Estimates for ideal, clean interfaces

CuSe2(101) deposited on FeCo(110)
functional: surrogate r2SCAN+rVV10
work of separation: 2.59 J/m²